In place of calculations or measurements, all entries below give a machine-learned model's estimate of what the named method would yield. Some random noise has been added.

Within the ML-estimated r2SCAN approximation, the best-site segregation energy for an interstitial Ta atom at the interface of Si (001) with an overlayer of Y₂O₃ (remark: an idealized interface; a learned potential made the glass) takes the value 0.47 eV.
In the case of an extra Sc atom between lattice sites at the Ge (110) face beneath a layer of TaGe₂ (remark: an idealized interface), the dopant segregation energy (best interface site relative to the semiconductor interior, negative if the interface is preferred) from ML-estimated r2SCAN is -3.0 eV.
Method: ML-estimated HSE06; property: E_b (neutral pair from neutral constituents, positive if bound); structure: the hydrogen-strontium pair (H_P–Sr_In) in zinc-blende indium phosphide (#216); value: about 2.1 eV.
The binding energy (isolated defects minus complex) for neutral defects obtained with ML-estimated HSE06 for the W-Ta pair (W_i–Ta_i) in zinc-blende SiGe (an ordered alloy) is 0.9 eV.
The ML-estimated r2SCAN minimum segregation energy (interface minus semiconductor interior, at the most favourable site) for PdSn₃ on SiGe (001) with the Pd interstitial at the interface (remark: an idealized interface) is -2.1 eV.
ML-estimated r2SCAN | a single N atom replacing Si at the IrSi/SiGe (001) interface (remark: an idealized interface) | best-site segregation energy (interface minus semiconductor interior) | -1.67 eV
This section concerns a vacancy of N next to interstitial Fe in beta-Si3N4 (P63/m), whose pairing energy (positive = bound) for neutral pair from neutral constituents in ML-estimated HSE06 is 3.97 eV.
For the segregation energy (final minus initial energy as the dopant leaves the semiconductor interior for the best interface site) for Be on the Si sublattice at an interface site in the Rh₂Sn (relaxed from COD 1522864)/Si (111) stack (remark: an idealized interface), the ML-estimated r2SCAN value is -2.1 eV.
